# Values estimated by a neural network for possibly hypothetical materials (not calculations)

cubic SrAs3 in Pm-3m by ML-r2SCAN+rVV10 -> plasma energy ħω_p 6.34 eV
orthorhombic CsMo3O9 in Cmmm by ML-HSE06 hybrid DFT -> estimated band gap 0.00 eV
monoclinic Cu10V8S29 in C2/m by ML-HSE06 hybrid DFT -> formation enthalpy -0.63 eV per atom
monoclinic La4Sb3Te(1 1 1) slab in P2/c by ML-r2SCAN meta-GGA -> work function Φ 3.25 eV